# Predictions of a model fitted to DFT for real and hypothetical materials

ML-DD-RSH-CAM predicts that Sn_As in CdSiAsP [Cc] (remark: further charges may be stable) has a (-1/0) level relative to the valence band maximum of 0.79 eV.